These calculated values have been blurred a little, so none is exact

[approximate HSE06 hybrid DFT] o-hafnium dioxide in #29, aluminum–titanium complex (Al_Hf–Ti_Hf) (remark: the host may rearrange around Al_Hf–Ti_Hf(+1)): transition level ε(+1/0) measured from the VBM = 0.88 eV